These calculated values have been blurred a little, so none is exact.

Turning to interstitial aluminum (Alᵢ) diffusion in α-quartz silicon(IV) oxide (P3₂21, 3+ charge state), the approximate r2SCAN meta-GGA migration barrier (along [0 0 1]) amounts to 0.31 eV.
In the case of interstitial bromine (Brᵢ) diffusion in rutile titanium(IV) oxide (P4₂/mnm, 1+ charge state), the migration barrier (in all three dimensions) from approximate HSE06 hybrid DFT is about 1.36 eV.
Method: approximate HSE06 hybrid DFT; property: migration barrier (within the (0 0 1) plane); structure: interstitial tin (Snᵢ) diffusion in rhombohedral yttrium oxide fluoride (R3̄m, 4+ charge state) (remark: The r2SCAN search in the smaller supercell gave a path whose top lies 0.7 eV above this path's highest saddle in that same cell; In r2SCAN a form with the displaced host atom further from the guest, or the host further rearranged, lies up to 0.1 eV below the lowest compact form; In r2SCAN the search met a form with two or more host atoms on other elements' sites, 3.7 eV under the path's top; The r2SCAN search in 96 sites also met a path whose top is at only about 2.3 eV; The lowest form's or the saddle's largest moves, in the smaller cell and then in HSE06, add up to over 0.8 Å, so HSE06's value is less sure); value: about 2.6 eV.
The migration barrier (in all three dimensions) that approximate r2SCAN meta-GGA assigns to interstitial copper (Cuᵢ) diffusion in fluorite-type calcium difluoride (Fm3̄m, 1+ charge state) is 1.2 eV.
This section concerns B migration by the interstitial mechanism in SnO2 (P42/mnm, rutile, charge +3), whose migration barrier (along [0 0 1]) in approximate HSE06 hybrid DFT is about 1.2 eV.
The migration barrier (within the (0 0 1) plane) for H migration by the interstitial mechanism in SiC (P63mc, 4H, charge +1), according to approximate HSE06 hybrid DFT, is 0.93 eV.
Entry for diffusion of the Be_Mg-V_Mg complex in rocksalt magnesium monoxide (Fm3̄m, 2- charge state): approximate r2SCAN meta-GGA migration barrier (in all three dimensions) = about 2.51 eV.
Turning to interstitial iron (Feᵢ) diffusion in bixbyite diindium trioxide (Ia3̄, 3+ charge state, unpaired electrons: 5), the approximate r2SCAN meta-GGA migration barrier (in all three dimensions) amounts to 1.3 eV.
For the migration barrier (in all three dimensions) for diffusion of the Cd_Zn-V_Zn complex in zincblende zinc telluride (F4̄3m, 2- charge state), the approximate HSE06 hybrid DFT value is about 1.5 eV.
For interstitial titanium (Tiᵢ) diffusion in rutile germanium(IV) oxide (P4₂/mnm, 2+ charge state) (remark: At the highest saddle the closed shell isn't the lowest electronic state), the migration barrier (along [0 0 1]) at the approximate HSE06 hybrid DFT level of theory is about 2.72 eV.
Going by approximate HSE06 hybrid DFT, the migration barrier (along [1 0 0]) for Hf migration by the interstitial mechanism in ZrO2 (P21/c, monoclinic, charge +4) should be 1.75 eV.
For diffusion of the Sc_Mg-V_Mg complex in rocksalt magnesium monoxide (Fm3̄m, 1- charge state), the migration barrier (in all three dimensions) at the approximate r2SCAN meta-GGA level of theory is about 2.8 eV.
Q: What is the approximate HSE06 hybrid DFT migration barrier (along [0 0 1]) for interstitial iron (Feᵢ) diffusion in α-quartz germanium(IV) oxide (P3₁21, 3+ charge state, unpaired electrons: 5)? A: about 0.48 eV.
If approximate HSE06 hybrid DFT is used for interstitial arsenic (Asᵢ) diffusion in wurtzite beryllium monoxide (P6₃mc, 1- charge state), the resulting migration barrier (in all three dimensions) is 0.8 eV.
For reference, the approximate HSE06 hybrid DFT migration barrier (within the (0 0 1) plane) for diffusion of the La_Ga-V_Ga complex in wurtzite gallium mononitride (P6₃mc, 3- charge state) is about 3.10 eV.
Note on interstitial sulfur (Sᵢ) diffusion in zincblende gallium monoarsenide (F4̄3m, neutral charge state): migration barrier (in all three dimensions) with approximate r2SCAN meta-GGA is about 0.85 eV.
Our approximate HSE06 hybrid DFT estimate of the migration barrier (in all three dimensions) for interstitial boron (Bᵢ) diffusion in zincblende aluminium arsenide (F4̄3m, 1+ charge state) is 0.09 eV.
